Estimates from a network trained on simulations for possibly hypothetical materials

1. La3Rh2 (R-3): ML-r2SCAN meta-GGA optical reflectivity R at 550 nm 55 %
2. Pd3Ir2Ga2 (Cmcm): ML-r2SCAN meta-GGA optical reflectivity R at 550 nm 59 %
3. CeIr (Cmcm): ML-r2SCAN meta-GGA optical reflectivity R at 550 nm 56 %
4. La2Mg5Sc10Zn2Fe4 (P1): ML-r2SCAN meta-GGA optical reflectivity R at 550 nm 55 %
5. YPt2RhAs2 (Pmmm): ML-r2SCAN meta-GGA optical reflectivity R at 550 nm 49 %
6. CrCu12Ir5Pt2 (Imm2): ML-r2SCAN meta-GGA optical reflectivity R at 550 nm 64 %
7. Hf5Ta3Co5Bi2 (R3m): ML-r2SCAN meta-GGA optical reflectivity R at 550 nm 52 %
8. VIn3 (Pm-3m): ML-r2SCAN meta-GGA optical reflectivity R at 550 nm 57 %
9. LaFeTl (P6_3/mmc): ML-r2SCAN meta-GGA optical reflectivity R at 550 nm 52 %
10. Sc2CoNiGa (R-3m): ML-r2SCAN meta-GGA optical reflectivity R at 550 nm 52 %
11. Hf3TiAl8 (R3m): ML-r2SCAN meta-GGA optical reflectivity R at 550 nm 59 %
12. ScNb2Mn9 (P-3m1): ML-r2SCAN meta-GGA optical reflectivity R at 550 nm 54 %
13. Mg12Mn4In3Hg10Pt9 (P1): ML-r2SCAN meta-GGA optical reflectivity R at 550 nm 64 %
14. TaMo5 (Cmmm): ML-r2SCAN meta-GGA optical reflectivity R at 550 nm 58 %
15. Ti2MoPtN (P4/mmm): ML-r2SCAN meta-GGA optical reflectivity R at 550 nm 57 %
16. Ba3Au4Sn4 (Immm): ML-r2SCAN meta-GGA optical reflectivity R at 550 nm 49 %